ML-DFT (r2SCAN) predicts that cubic La2YRhO6 [Fd-3m, no. 227] has an electronic permittivity of 5.2. ML-r2SCAN with HSE06 band edges gives Y-site Zr (Zr_{Y}) in double perovskite Sr2YTaO6 (in the growth limit that most favours this defect) (remark: further charges may be stable) a formation energy with Fermi level in mid gap of -1.7 eV.